# Predictions of a model fitted to DFT for real and hypothetical materials (not calculations)

## Ta2Co/InGaP2(110)
ML-DFT (r2SCAN) results
interface energy: 0.5 J/m2

## CsRbP2H4(22-1) (C2/c, no. 15)
ML-r2SCAN+rVV10 results
surface energy γ: 0.2 J/m2

## Na(110)/B-type pentoxide-structured Nb2O5(111)
ML-r2SCAN+rVV10 with HSE06 band edges results
electron injection barrier: 0.2 eV

## tetragonal Cu2CdGeSe4(001) with a hexagonal ZnO(10-10) overlayer
ML-r2SCAN+rVV10 results
remark: this method failed a lab check
W_sep: 0.8 J/m2

## MnV2O6 (C2/m)
ML-r2SCAN+rVV10 results
bulk modulus: 99 GPa

## La2Ba2Se5 (C2/c, no. 15)
ML-r2SCANh results
remark: without LO-TO splitting
ω_max(Γ): 176 cm^-1

## Ge with an a-Hf0.9Al0.1O1.95 overlayer
ML-r2SCAN with hybrid band edges results
remark: a learned potential made the glass; this method failed a lab check
CBO (Hf0.9Al0.1O1.95 minus Ge): 2.8 eV

## Er5Si3/AlP(001)
ML-r2SCAN with HSE06 band edges results
remark: this method failed a lab check; 4f levels left out
electron injection barrier: 0.3 eV

## amorphous La0.6P0.4O1.16N0.5 on monolayer WS2
ML-r2SCAN with hybrid band edges results
remark: a learned potential made the glass; this method failed a lab check
CBO (La0.6P0.4O1.16N0.5 minus WS2): 2.9 eV

## junction between AlSb and InP0.8125As0.1875 (substrate: InAs(001))
ML-HSE06+SOC results
remark: this method failed a lab check
conduction band step from AlSb to InAs0.1875P0.8125: -1.0 eV

## La10Mo3W2O30 (P2/m, no. 10)
ML-DFT (r2SCAN) results
optical dielectric constant: 4.5

## BaCa3La2Sb2O12 (P1), (010) surface
ML-DFT (r2SCAN) results
surface energy γ: 1.2 J/m2